Surrogate-model predictions for possibly hypothetical materials:

[ML-DFT-r2SCAN] amorphous Ta58Si32Ga7Al3 oxide (remark: a learned potential made the glass): εs = 10.7